Estimated by a model fitted to DFT

At the ML-estimated r2SCAN+rVV10 level, Cmcm ZrSi(001) on Fm-3m HfB12(110) shows a work of separation of 3.6 J/m2. At the ML-estimated r2SCAN+rVV10 level, cubic LuMg(110)/cubic YPd$_{3}$(110) shows a work of separation of 4 J/m2. At the ML-estimated r2SCAN+rVV10 level, cubic CoGa (110) on top of rhombohedral RbLaS2 (10-14) (remark: this method failed a lab check: work of separation) shows a work of separation of 0.8 J/m2. At the ML-estimated r2SCAN+rVV10 level, orthorhombic V$_{3}$B$_{4}$(001)/tetragonal Ta$_{2}$Si(101) shows a work of separation of 5.2 J/m2. According to ML-estimated r2SCAN+rVV10, orthorhombic TiGe$_{2}$(001)/cubic CsBr(100) (remark: this method failed a lab check: work of separation) has a work of separation of 0.4 J/m2. According to ML-estimated r2SCAN+rVV10, Pm-3m CsBr(100) on I-43m Ca4Al6O13(100) has a work of separation of 0.5 J/m2. According to ML-estimated r2SCAN+rVV10, hexagonal LiPd(10$\bar{1}$0)/tetragonal Hf$_{3}$Si$_{2}$(100) has a work of separation of 3.8 J/m2. At the ML-estimated r2SCAN+rVV10 level, cubic Nb$_{3}$Sn(111)/orthorhombic TiSi(001) shows a work of separation of 3.5 J/m2. According to ML-estimated r2SCAN+rVV10, P63/mmc Nb4AlC3(0001) on Pmmn Cu3Ge(100) has a work of separation of 4 J/m2. According to ML-estimated r2SCAN+rVV10, cubic ZrRu(110)/hexagonal Nb$_{3}$S$_{4}$(10$\bar{1}$0) has a work of separation of 2.6 J/m2. At the ML-estimated r2SCAN+rVV10 level, tetragonal Ta$_{2}$Se(001)/tetragonal V$_{3}$S(110) shows a work of separation of 1.3 J/m2. According to ML-estimated r2SCAN+rVV10, I4/mmm TiH2(112) on Cc Ga2Se3(010) (remark: this method failed a lab check: work of separation) has a work of separation of 1.3 J/m2. At the ML-estimated r2SCAN+rVV10 level, cubic SrO(100)/cubic CdS(100) shows a work of separation of 0.8 J/m2. According to ML-estimated r2SCAN+rVV10, face-centered cubic silver(111) on a cubic thallium hexachloroplatinate (111) substrate (remark: this method failed a lab check: work of separation) has a work of separation of 0.9 J/m2. According to ML-estimated r2SCAN+rVV10, P4mm PbTiO3(100) on P63/mmc MoS2(0001) has a work of separation of 0.6 J/m2. At the ML-estimated r2SCAN+rVV10 level, P6/mmm YSi2(10-10) on Fm-3m Co2FeAl(100) shows a work of separation of 5.2 J/m2.